Approximate values: calculated results with some random noise added.

Within the approximate r²SCAN+rVV10 with HSE06 band edges approximation, the valence offset (film less substrate) for P3121 Te(10-10) on P42/mbc PdSe(100) takes the value 1.6 eV.
For reference, the approximate DFT-HSE06 metastable transition level below conduction band (0/-1) for an O–Ta defect pair (O_i–Ta_Zr) in monoclinic ZrO2 is about 3.0 eV.
If you need the segregation energy (from the interior of AlN) for In in place of Al or Ga at the interface of AlN on GaN(0001) (2.85×10¹⁴ per cm²), approximate DFT-r2SCAN gives 0.01 eV.
With approximate DFT-r2SCAN, the migration barrier (in all three dimensions) for Ni migration by the interstitial mechanism in LaAlO3 (R-3c, rhombohedral, charge +1, unpaired electrons: 1) is about 1.9 eV.
The approximate DFT-r2SCAN number for the shift of the band offsets (In0.5Al0.5As less InP) of the Ga-for-Al or Ga-for-In substitution at the heterointerface of In0.5Al0.5As on (001)-oriented InP (1.43×10¹⁴ per cm²) is about 0.01 eV.
